ML-r2SCAN+rVV10 shifted to the HSE06 gap predicts that H24 Ir16 Mg1 N2 O10 S2 in #2 has a n(589 nm) of 3.0.
ML-r2SCAN+U shifted to the HSE06 gap gives Ba3 Ni1 O8 in #186 a n(589 nm) of 2.3.